Calculated results with some random noise added

| Formula | Space group | Case | Functional | Binding energy (positive if they attract) (P_C(+1) + v_C(+2) → P_C–v_C(+3)) [eV] |
|---|---|---|---|---|
| 4H-SiC | P63mc | nearest-neighbour configuration of P substituting for C and the V_C defect | approximate HSE06 | -0.44 |